tetragonal In2TlKTe4 in I422, no. 97 / ML-r²SCAN+rVV10 / shear elastic modulus 14 GPa
Cd2OS in P3m1 / ML-r²SCAN / shear elastic modulus 15 GPa
hexagonal ClV3O6 in P6_322, no. 182 / ML-r²SCAN / shear elastic modulus 33 GPa
orthorhombic Nb5Ti2Li5C10 in C222_1, no. 20 / ML-r²SCAN / shear elastic modulus 128 GPa
rhombohedral Cu2Pb6S7 in R-3, no. 148 / ML-r²SCAN / shear elastic modulus 23 GPa
Na2Ni3Ge5O14 in P-1 / ML-r²SCAN+U / shear elastic modulus 50 GPa
trigonal Rh2VB4 in P-3m1, no. 164 / ML-r²SCAN / shear elastic modulus 136 GPa
Sn2Mo3Co3 in I4cm / ML-r²SCAN / shear elastic modulus 78 GPa
Pa3Zn3Fe7O21 in C222 / ML-r²SCAN+U / shear elastic modulus 55 GPa
Ni3Ta2O8 in Pmna / ML-r²SCAN+U / shear elastic modulus 66 GPa
monoclinic C8HN4O2Rb in P2_1/c, no. 14 / ML-r²SCAN+rVV10 / shear elastic modulus 7 GPa
tetragonal Sn5Cu9Li8 in I-42m, no. 121 / ML-r²SCAN+rVV10 / shear elastic modulus 46 GPa